Surrogate-model predictions (not calculations):

compound & space group & case & functional & remark & (0/1-) charge transition level above the VBM [eV] \\
\hline
Sr3Mg2CdZn3Sb6 & Pnma & Li on Zn's site & ML-HSE06 & further charges may be stable & 0.00 \\